Values estimated by a neural network for materials that may not exist (not simulated directly):

compound, method, remark, ΔE_c (BaHf0.75Ge0.25O3 relative to LaGaO3) [eV]
LaGaO3/BaHf0.75Ge0.25O3 on BaHf0.75Ge0.25O3(001), an ML model of a dielectric-dependent hybrid + spin-orbit coupling, this method failed a lab check, 0.47